Values estimated by a neural network for real and hypothetical materials (not first-principles results):

Compound & Space group & Case & Functional & Remark & Result \\
\hline
Li2Si·5H2O & Cmcm & - & ML-r2SCAN and r2SCAN+rVV10 & - & high-frequency dielectric constant 2.3 \\
hexagonal MoSe2 (0001) with a rhombohedral RbHoO2 (10-14) overlayer, coincidence cell 2 & - & - & ML-r2SCAN+rVV10 with HSE06 band edges & 4f levels left out & valence band lineup (RbHoO2 measured from MoSe2) -0.1 eV \\
Sn2Ru3Ti2 (11-23) & R3m, No. 160 & - & ML-DFT-r2SCAN & - & surface energy 2.0 J/m2 \\
BaRbB3O6 & P6322, No. 182 & - & ML-DFT-r2SCAN & - & predicted band gap 4.7 eV \\
amorphous B0.5Ga0.5O0.91N0.39 on 4H-SiC & - & - & ML-r2SCAN with hybrid band edges & a learned potential made the glass; this method failed a lab check & conduction band lineup (B0.5Ga0.5O0.91N0.39 measured from 4H-SiC) 0.7 eV \\
AlAsS4 & I222, No. 23 & - & ML-r2SCAN+rVV10 & - & mh* 1.9 mₑ \\
junction between Zn0.3125Cd0.6875S0.25Se0.5625Te0.1875 and In0.25Al0.75As0.5Sb0.5 grown on InAs(001) & - & - & ML-HSE06 with spin–orbit coupling & this method failed a lab check & valence band lineup (Zn0.3125Cd0.6875S0.25Se0.5625Te0.1875 measured from In0.25Al0.75As0.5Sb0.5) -0.7 eV \\
junction between GaSb0.3125As0.6875 and Al0.8125In0.1875As grown on In0.375Al0.625As(001) & - & - & ML-HSE06 with spin–orbit coupling & this method failed a lab check & valence band lineup (GaAs0.6875Sb0.3125 measured from In0.1875Al0.8125As) 0.7 eV \\
Ca2PtSbN & P4/mmm & - & ML-DFT-HSE06 & - & predicted band gap 0.0 eV \\
CH5NaO6P2 & P21/c, No. 14 & pair of H_C and C_H antisite defects, charge: 0 & ML-DFT-r2SCAN & - & swap energy ΔE_swap for two nearby atoms 1.0 eV \\
monolayer SnO on W(111) & - & - & ML-r2SCAN+rVV10 with HSE06 band edges & this method failed a lab check & electron barrier height 1.9 eV \\
BeZn3S4 & I-42m & - & ML-DFT-r2SCAN & - & electronic part of the relative permittivity at the r²SCAN level 5.3 \\
MnInGaS4 & P3m1 & (10-11) surface & ML-r2SCAN+rVV10 & - & work function φ 5.0 eV \\
junction between β-Al0.5In0.25Ga1.25O3 and β-Ga1.25Al0.75O3 grown on β-Al1.5In0.5O3(001) & - & - & an ML model of a dielectric-dependent hybrid with spin–orbit coupling & this method failed a lab check & valence band lineup (β-Al0.5In0.25Ga1.25O3 measured from β-Al0.75Ga1.25O3) 0.1 eV \\
lanthanum oxysulphate (La2O2(SO4)) & C2/c, No. 15 & H_i defect, growth conditions giving the lowest defect formation energy & ML-r2SCAN with HSE06 band edges & further charges may be stable & defect formation energy E^f for a mid-gap Fermi level 1.4 eV \\
Sc3PTe2 & C2/c, No. 15 & - & ML-vdW-DF3-opt2 & - & ΔHf -1.4 eV per atom \\